Machine-learning estimates, not calculations

ML-predicted hybrid DFT (HSE06) gives the Cu_i-Li_i complex in 4H-SiC (space group P6_3mc, #186) a pairing energy for Cu_i^+1 + Li_i^+1 ⇌ (Cu_i-Li_i)^+2 (energy released on pairing) of 0 eV.
surrogate hybrid DFT (HSE06) predicts that La on Hf's site next to interstitial Ni in HfO2 (space group Pca21) (remark: shallow levels aren't counted) has a trap level Et − Ev (+3/+2) of 1.11 eV.
ML-estimated hybrid DFT (HSE06) gives interstitial Li next to interstitial vanadium (V, which isn't a vacancy) in diamond cubic Si (space group Fd-3m) a pairing energy for Li_i^+1 + vanadium_i^0 ⇌ (Li_i-vanadium_i)^+1 (energy released on pairing) of 0.4 eV.